Rough figures, taken from calculations and perturbed at random.

For the work per unit area to separate the interface without relaxation of the a-Al2O3–Pt3Pb interface (remark: a learned potential made the glass), approximate r2SCAN yields 0.79 J m-2.
With approximate HSE06, the ΔE_seg (GaN bulk → interface) for Cl_i at the Al0.25Ga0.75N/GaN(0001) heterointerface (sheet concentration of 2.85×10¹⁴ atoms/cm²) (remark: a nearly equal site gives another shift) is -0.07 eV.
System: hydrogen at an interstitial site next to oxygen on the nitrogen site in sinoite (Si2N2O); functional: approximate HSE06; Eb (> 0 is attractive) for neutral pair from neutral constituents: 4.67 eV.
As for a substitutional tellurium impurity next to a substitutional bismuth impurity in Si, the metastable (+2/+1) double donor level above the valence band with approximate r2SCAN comes out at about -0.25 eV.
Note that the approximate HSE06+SOC conduction band offset ΔEc (positive if lower in Al0.8125Ga0.1875As) for the junction between Ga0.1875Al0.8125As and Al0.9375In0.0625As on GaAs0.5625P0.4375(001) is -0.2 eV.
The approximate HSE06 Eb (> 0 is attractive) for neutral pair from neutral constituents for yttrium substituting for zirconium next to nitrogen substituting for oxygen in monoclinic ZrO2 is 2.47 eV.
The (+2/+1) double donor level above the valence band for Sr on Hf's site next to Ta on Hf's site in HfO2 (Pca21) (remark: the host may rearrange around Sr_Hf–Ta_Hf(+2); the host may rearrange around Sr_Hf–Ta_Hf(+1)), according to approximate PBE0, is 1.3 eV.
System: hydrogen at an interstitial site next to arsenic substituting for germanium in rutile GeO2; functional: approximate HSE06; metastable (+1/0) donor level below the conduction band: about 0.88 eV.
In the approximate HSE06+SOC description of the junction between ZnTe0.375Se0.625 and Mg0.5625Hg0.4375Se on Hg0.4375Mg0.5625Se(001), the valence band offset ΔEv (positive if lower in Hg0.4375Mg0.5625Se) is 0.36 eV.
We consider H in Pd at 550 K, for which the approximate r2SCAN intergranular segregation free energy is about -0.2 eV.
